Hg impurity in HCP Co at T = 900 K by ML-r2SCAN meta-GGA => free energy of solute segregation to grain boundaries -0.62 eV
Ge in hcp Co at 700 K by ML-r2SCAN meta-GGA => free energy of solute segregation to grain boundaries -0.28 eV
Br solute in Ti at 600 K by ML-r2SCAN meta-GGA => free energy of solute segregation to grain boundaries -0.54 eV
Ca solute in Ru at 550 K by ML-r2SCAN meta-GGA => free energy of solute segregation to grain boundaries -1.16 eV
Ca in Ni at 500 K by ML-r2SCAN meta-GGA => free energy of solute segregation to grain boundaries -1.63 eV
O solute in Ti at 400 K by ML-r2SCAN meta-GGA => free energy of solute segregation to grain boundaries -0.13 eV
Nb in Ir at 550 K by ML-r2SCAN meta-GGA => free energy of solute segregation to grain boundaries -0.34 eV
Zn solute in Pt at 850 K by ML-r2SCAN meta-GGA => free energy of solute segregation to grain boundaries 0.02 eV
Mg in hcp Co at 400 K by ML-r2SCAN meta-GGA => free energy of solute segregation to grain boundaries -0.49 eV
Fe solute in Ta at 400 K by ML-r2SCAN meta-GGA => free energy of solute segregation to grain boundaries -0.91 eV
B solute in Rh at 850 K by ML-r2SCAN meta-GGA => free energy of solute segregation to grain boundaries -1.13 eV
W solute in Pd at 750 K by ML-r2SCAN meta-GGA => free energy of solute segregation to grain boundaries -0.15 eV
Re solute in Cu at 500 K by ML-r2SCAN meta-GGA => free energy of solute segregation to grain boundaries -0.26 eV
O solute in Ru at 900 K by ML-r2SCAN meta-GGA => free energy of solute segregation to grain boundaries -1.40 eV
Pb in Rh at 800 K by ML-r2SCAN meta-GGA => free energy of solute segregation to grain boundaries -0.86 eV
H solute in Ir at 450 K by ML-r2SCAN meta-GGA => free energy of solute segregation to grain boundaries -0.60 eV
Te solute in Ni at 850 K by ML-r2SCAN meta-GGA => free energy of solute segregation to grain boundaries -0.92 eV
Li solute in Pt at 400 K by ML-r2SCAN meta-GGA => free energy of solute segregation to grain boundaries -0.02 eV
K in Pt at 750 K by ML-r2SCAN meta-GGA => free energy of solute segregation to grain boundaries -1.26 eV
Sn solute in Mo at 650 K by ML-r2SCAN meta-GGA => free energy of solute segregation to grain boundaries -0.92 eV
La solute in Ru at 500 K by ML-r2SCAN meta-GGA => free energy of solute segregation to grain boundaries -1.62 eV
La impurity in HCP Co at T = 550 K by ML-r2SCAN meta-GGA => free energy of solute segregation to grain boundaries -1.81 eV
Re in Al at 900 K by ML-r2SCAN meta-GGA => free energy of solute segregation to grain boundaries -0.29 eV
Os in Pt at 850 K by ML-r2SCAN meta-GGA => free energy of solute segregation to grain boundaries 0.02 eV
N solute in Al at 750 K by ML-r2SCAN meta-GGA => free energy of solute segregation to grain boundaries -0.33 eV
Zn solute in Pd at 550 K by ML-r2SCAN meta-GGA => free energy of solute segregation to grain boundaries -0.12 eV
Ca in Cu at 700 K by ML-r2SCAN meta-GGA => free energy of solute segregation to grain boundaries -1.35 eV
Sc solute in Cu at 500 K by ML-r2SCAN meta-GGA => free energy of solute segregation to grain boundaries -0.84 eV
Sb in Ag at 500 K by ML-r2SCAN meta-GGA => free energy of solute segregation to grain boundaries -0.18 eV
H solute in Ir at 500 K by ML-r2SCAN meta-GGA => free energy of solute segregation to grain boundaries -0.59 eV
P solute in Al at 900 K by ML-r2SCAN meta-GGA => free energy of solute segregation to grain boundaries -0.56 eV
Ru solute in Ni at 850 K by ML-r2SCAN meta-GGA => free energy of solute segregation to grain boundaries -0.23 eV